In(101) deposited on Pt2Si(100)
functional: ML-r²SCAN+rVV10
remark: this method failed a lab check
work of separation: 2.18 J/m²

Pt(111) on CaF2(111) (fluorite structure)
functional: ML-r²SCAN+rVV10
remark: this method failed a lab check
work of separation: 0.50 J/m²

Fe(110) on VSi-ended V3Si(001) (A15 structure)
functional: ML-r²SCAN+rVV10
remark: this method failed a lab check
work of separation: 4.51 J/m²

Pb(001) deposited on CeO2(111)
functional: ML-r²SCAN+rVV10
remark: this method failed a lab check
work of separation: 0.60 J/m²

Rh(001) on WO2(100) (tugarinovite structure)
functional: ML-r²SCAN+rVV10
remark: this method failed a lab check
work of separation: 2.54 J/m²

Pb(111) deposited on MgSiN2(010)
functional: ML-r²SCAN+rVV10
remark: this method failed a lab check
work of separation: 0.68 J/m²

Ga(010) deposited on Na2O(110)
functional: ML-r²SCAN+rVV10
remark: this method failed a lab check
work of separation: 1.25 J/m²

La(001) deposited on CaF2(111)
functional: ML-r²SCAN+rVV10
remark: this method failed a lab check
work of separation: 0.58 J/m²

Mo(110) deposited on SnO2(110)
functional: ML-r²SCAN+rVV10
remark: this method failed a lab check
work of separation: 2.62 J/m²

Pd(111) on B-ended ZrB2(0001) (aluminium diboride structure)
functional: ML-r²SCAN+rVV10
remark: this method failed a lab check
work of separation: 4.74 J/m²

Mo(110) deposited on YSi(010)
functional: ML-r²SCAN+rVV10
remark: this method failed a lab check
work of separation: 2.81 J/m²

Ag(111) deposited on Ta2C(01−12)
functional: ML-r²SCAN+rVV10
remark: this method failed a lab check
work of separation: 2.64 J/m²

AgMg(110) deposited on La-terminated La2SiO5(010)
functional: ML-r²SCAN+rVV10
remark: this method failed a lab check
work of separation: 0.93 J/m²

Cu(111) deposited on Mg2SiO4(100)
functional: ML-r²SCAN+rVV10
remark: this method failed a lab check
work of separation: 0.89 J/m²

Mo(110) on LaGaO3(120) (orthorhombic perovskite structure)
functional: ML-r²SCAN+rVV10
remark: this method failed a lab check
work of separation: 2.10 J/m²

NiAl(110) on MgF2(100) (rutile structure)
functional: ML-r²SCAN+rVV10
remark: this method failed a lab check
work of separation: 0.29 J/m²